CdGa₂Te₄ (I4̄, No. 82)
functional: ML-r2SCAN+rVV10
Tr(κL)/3 of the isotopically pure material at room temperature (BTE, r2SCAN functional): 3.6 W/(m·K)

ErSi/4H-SiC(0001̄) contact
functional: ML-r2SCAN with HSE06 band edges
remark: this method failed a lab check; 4f levels left out
Ec − EF at the interface: 2.24 eV

RhPb₂/6H-SiC(0001) contact
functional: ML-r2SCAN with HSE06 band edges
remark: this method failed a lab check
Ec − EF at the interface: 1.15 eV

amorphous Te43Sb22Se35
functional: ML-r2SCAN+rVV10
remark: a learned potential made the glass
formation energy: -0.02 eV/atom

Pt(001)/Ga-terminated Ti₂GaC(0001)
functional: ML-r2SCAN+rVV10
remark: this method failed a lab check
interface separation energy: 4.77 J/m²

WO₃(001) on top of Bi₂O₂Se(101)
functional: ML-r2SCAN+rVV10
remark: this method failed a lab check
work of separation per unit area: 0.36 J/m²

Nb (Im3̄m, No. 229), Pd as a dilute alloying solute
functional: ML-r2SCAN
solution enthalpy referenced to the pure solute element: -0.89 eV

CuTiZr (P4/nmm, No. 129), (0 0 1) facet
functional: ML-r2SCAN
DFT-r2SCAN adsorption energy of atomic hydrogen: -0.99 eV

junction between In₀.₆₂₅Ga₀.₃₇₅As₀.₆₈₇₅P₀.₃₁₂₅ and AlAs₁₋ₓSbₓ (x = 0.625) on a (001) InP substrate
functional: ML-HSE06 + spin-orbit coupling
remark: this method failed a lab check
ΔEv (In₀.₆₂₅Ga₀.₃₇₅As₀.₆₈₇₅P₀.₃₁₂₅ relative to AlAs₀.₃₇₅Sb₀.₆₂₅): -0.23 eV

Sr3SiO (Pnma), neutral O vacancy, O-rich
functional: ML-r2SCAN
formation energy: 7.10 eV

Co₂GaU (P2₁/m, No. 11), (0 0 1) facet
functional: ML-r2SCAN
γ_surf: 1.52 J/m²

Al₃Sc(111)/MgAl₂O₄(001)
functional: ML-r2SCAN+rVV10
remark: this method failed a lab check
interface separation energy: 0.65 J/m²